{"formula": "trigonal La3Tl3Ag2TeS9", "sg": "P3m1", "xc": "ML-HSE06, on the structure from r2SCANh", "HSE06 electronic dielectric constant": 7.23}
{"formula": "Ba2V2O7", "sg": "P21/c", "xc": "ML-r2SCAN+U and HSE06", "ε∞": 3.32}
{"formula": "RbFeF4", "sg": "P63/mmc", "xc": "ML-r2SCAN+U and HSE06", "ε∞": 2.20}
{"formula": "monoclinic Mg2C2N3H3Ca5", "sg": "C2/c", "xc": "ML-HSE06", "ε∞": 4.79}
{"formula": "triclinic P6O11", "sg": "P-1", "xc": "ML-HSE06, on the structure from r2SCAN+U", "ε∞": 2.76}
{"formula": "rhombohedral DyCdPO", "sg": "R-3m", "xc": "ML-HSE06", "ε∞": 7.47}
{"formula": "Y4Sb4O11", "sg": "P1", "xc": "ML-r²SCAN", "r2SCAN electronic dielectric constant": 5.44}
{"formula": "monoclinic Li9NbGe4N10", "sg": "P2_1/c", "xc": "ML-r²SCAN", "ε∞": 4.83}
{"formula": "monoclinic Ca2BeWO6", "sg": "P2_1/c", "xc": "ML-HSE06", "ε∞": 4.09}
{"formula": "Th3As4", "sg": "I-43d", "xc": "ML-r²SCAN", "ε∞": 20.4}
{"formula": "triclinic Sr3Ga2O6", "sg": "P1", "xc": "ML-r²SCAN", "r2SCAN electronic dielectric constant": 3.27}
{"formula": "rhombohedral La3ScO6", "sg": "R-3", "xc": "ML-r²SCAN", "r2SCAN electronic dielectric constant": 4.08}
{"formula": "MnFe2IrO6", "sg": "Ibca", "xc": "ML-r2SCAN+U and HSE06", "ε∞": 7.15}
{"formula": "trigonal Sr5As4O15", "sg": "P-3c1", "xc": "ML-HSE06", "ε∞": 3.28}
{"formula": "trigonal BaTaSbS6", "sg": "P312", "xc": "ML-HSE06", "ε∞": 6.61}
{"formula": "orthorhombic SrPr2NiO5", "sg": "Immm", "xc": "ML-r2SCAN+U and HSE06", "ε∞": 4.18}